{"compound": "amorphous Si5Te48Se47", "method": "ML-r2SCAN+rVV10", "remark": "a learned potential made the glass", "elastic modulus [GPa]": 16.0}
{"compound": "Ti-terminated Ti2SnC(0001)–Au(001) interface", "method": "ML-r2SCAN+rVV10", "remark": "this method failed a lab check", "work of interfacial separation per unit area [J m⁻²]": 4.49}
{"compound": "Cu2CdGeS2Se2", "space_group": "C2", "system": "temperature: 300", "method": "ML-r2SCAN+rVV10", "isotopically pure average lattice thermal conductivity at 300 K (r2SCAN, BTE) [W/(m K)]": 3.7}
{"compound": "SmPaO4", "space_group": "R-3m", "system": "at 300 K", "method": "ML-r²SCAN", "κL (isotopically pure) [W/(m K)]": 10.0}
{"compound": "amorphous Pr0.8Ca0.2O0.85N0.37/GaN insulator-semiconductor interface", "method": "ML-r2SCAN with hybrid band edges", "remark": "a learned potential made the glass; this method failed a lab check; 4f levels left out", "conduction band discontinuity (insulator minus the semiconductor) [eV]": 0.35}
{"compound": "Sn3PdSc3 (001)", "space_group": "C2/m, #12", "method": "ML-RPBE", "Ead of N using RPBE [eV]": -0.60}
{"compound": "a-Ge–Se–S (22 at.% Ge, 34 at.% Se and 44 at.% S)", "method": "ML-r2SCAN+rVV10", "remark": "a learned potential made the glass", "elastic modulus [GPa]": 12.0}
{"compound": "Sr2ZnO6Te", "space_group": "Pc, #7", "method": "ML-r²SCAN", "predicted bandgap energy [eV]": 2.22}
{"compound": "amorphous Mg45Si42Sr13 oxynitride with 20% N", "method": "ML-r²SCAN", "remark": "a learned potential made the glass", "formation energy per atom (ΔEf) [eV/atom]": -2.59}
{"compound": "Ga5Co2Zr", "space_group": "I4/mmm, #139", "method": "ML-r²SCAN", "K0 [GPa]": 135}
{"compound": "I4/mmm In(001) on I-42d CuInS2(110)", "method": "ML-r2SCAN+rVV10", "remark": "this method failed a lab check", "interface separation energy [J m⁻²]": 0.69}
{"compound": "Rb2GeSe3", "space_group": "C2/m, #12", "system": "selenium-site arsenic (As_Se)", "method": "ML-r2SCAN with HSE06 band edges", "remark": "further charges may be stable", "(+/0) defect level above the top of the valence band [eV]": 0.75}
{"compound": "Fe2Cr3Si12P14", "space_group": "P4_12_12, #92", "method": "ML-r²SCAN", "ε∞ (r2SCAN)": 20.4}
{"compound": "tetragonal In(001) grown on orthorhombic AuSn4(010)", "method": "ML-r2SCAN+rVV10", "remark": "this method failed a lab check", "interface separation energy [J m⁻²]": 0.98}
{"compound": "TiCuGd2O6", "space_group": "P2_1/c, #14", "system": "Cu–Gd exchange defect, charge: 0", "method": "ML-r2SCAN+U", "formation energy of a pair of neighbouring anti-site defects [eV]": 1.70}
{"compound": "Nb2C(01−11)–Au(001) interface", "method": "ML-r2SCAN+rVV10", "remark": "this method failed a lab check", "work of interfacial separation per unit area [J m⁻²]": 3.18}
{"compound": "crystalline Au3TiC4 on top of amorphous Al2O3, with 4.5 O/nm² at the interface", "method": "ML-r²SCAN", "remark": "a learned potential made the glass; this method failed a lab check", "EWF [eV]": 4.68}
{"compound": "ZnNi2Y2", "space_group": "Immm, #71", "method": "ML-r²SCAN", "plasma frequency ωp [eV]": 3.96}
{"compound": "Ti2N/Ge(111) Schottky junction", "method": "ML-r2SCAN with HSE06 band edges", "remark": "this method failed a lab check", "n-type Schottky barrier height [eV]": 0.53}
{"compound": "P6/mmm LaZn5(10-10) on P31c Si3N4(10-10), fit 2", "method": "ML-r2SCAN+rVV10 with HSE06 band edges", "remark": "this method failed a lab check", "n-type Schottky barrier height [eV]": 3.78}
{"compound": "a-Si–As–S (6 at.% Si, 43 at.% As and 51 at.% S)", "method": "an ML model of a learned potential", "ρ_mass [g/cm3]": 2.96}
{"compound": "Sn2BeMgAs4", "space_group": "I-4, #82", "system": "tin-site scandium (Sc_Sn)", "method": "an ML model of the study of a defect (r2SCAN+rVV10, against HSE06's band edges)", "remark": "further charges may be stable", "E_f(defect) at EF = (EV + EC)/2 for the most favorable chemical potentials [eV]": 1.41}
{"compound": "yttrium orthoaluminate (211)", "space_group": "Pm-3m, #221", "method": "an ML model of the study of adsorption in HSE06+D4 (starting from r2SCAN's structures)", "F* adsorption energy ΔE_ads (hybrid DFT, HSE06+D4) [eV]": 0.13}
{"compound": "Ba6SiTe6Se2", "space_group": "Cm, #8", "method": "ML-HSEsol", "high-frequency dielectric constant ε∞": 5.48}
{"compound": "AuSc6C4", "space_group": "Cmcm, #63", "method": "ML-r²SCAN", "plasma frequency ωp [eV]": 2.08}
{"compound": "CdTe/MgSTe (87.5% Te) interface, coherently strained to (001)-oriented CdTe", "method": "ML-HSE06 with spin–orbit coupling", "remark": "this method failed a lab check", "conduction band offset (second layer relative to the first layer) [eV]": 0.86}
{"compound": "Co2BaC2", "space_group": "I4/mmm, #139", "system": "Co–C exchange defect, charge: 0", "method": "ML-r²SCAN", "formation energy of a pair of neighbouring anti-site defects [eV]": 3.70}
{"compound": "PdPt2Mg6", "space_group": "P-3m1, #164", "method": "ML-r²SCAN", "plasma frequency ωp [eV]": 6.15}
{"compound": "CuAcO2", "space_group": "R-3m, #166", "method": "ML-r2SCAN+U", "predicted bandgap energy [eV]": 2.85}
{"compound": "TiTa3N4", "space_group": "P-6m2", "system": "(21-30) surface", "method": "ML-RPBE", "RPBE Ead(CO) [eV]": -2.09}
{"compound": "Ta–Ge–P metallic glass (69 at.% Ta, 12 at.% Ge and 19 at.% P)", "method": "ML-r2SCAN+rVV10", "remark": "a learned potential made the glass", "formation energy per atom (E_form) [eV/atom]": -0.32}
{"compound": "Mo(110) on NbC(001) (rock salt structure)", "method": "ML-r2SCAN+rVV10", "remark": "this method failed a lab check", "work of interfacial separation per unit area [J m⁻²]": 3.81}